{"compound": "ScMo on top of Al2O3", "method": "ML-r²SCAN", "remark": "a learned potential made the glass; this method failed a lab check", "effective work function [eV]": 3.44}
{"compound": "amorphous As26Si10Se64", "method": "an ML model of a learned potential", "density [g/cm³]": 3.85}
{"compound": "B4C", "space_group": "Cm", "system": "interstitial Fe", "method": "an ML model of the study of a defect (r²SCAN, against HSE06's band edges)", "remark": "further charges may be stable", "defect's formation energy in mid-gap, under the growth that favours it [eV]": 4.18}
{"compound": "monoclinic scandium niobate", "space_group": "C2/c, no. 15", "method": "ML-r²SCAN", "static dielectric constant": 29.5}
{"compound": "cubic tungsten", "space_group": "Pm-3n, no. 223", "system": "dilute Si dopant", "method": "ML-r²SCAN", "heat of solution from its element [eV]": 0.19}
{"compound": "RbAgSe4", "space_group": "P212121", "system": "O on Se's site", "method": "ML-HSE06", "remark": "further charges may be stable", "transition level above valence band (0/-1) [eV]": 1.49}
{"compound": "ZrBi/H-terminated diamond(111) Schottky contact", "method": "ML-r²SCAN", "interface energy [J/m²]": -0.22}
{"compound": "rhombohedral Sr3MgIrO6", "space_group": "R-3c, no. 167", "system": "(10-14)-oriented surface", "method": "an ML model of the study of adsorption in HSE06 (starting from r²SCAN's structures)", "adsorption energy of O by HSE06 [eV]": 1.52}